Estimates, from a fitted model

Importantly, the ML-estimated highest phonon frequency of ErP2Fe2 is 440 cm⁻¹.

Caption: CoH₈S₀.₉₂Bi₀.₀₈O₈ unit cell. ML-estimated highest optical phonon frequency: 403 meV.

Does anyone have the ML-estimated highest phonon frequency of RbCa₂IO₆ handy?
It's 760 wavenumbers.

KAgIr₂ | ML-estimated highest phonon frequency ω_max | 259 cm-1